{"compound": "Ba3W2O9", "space_group": "P63/mmc", "method": "ML-r²SCAN", "bulk elastic modulus [GPa]": 82}
{"compound": "Ti2V3Ga3SiC", "space_group": "R3m", "method": "ML-r²SCAN", "bulk elastic modulus [GPa]": 157}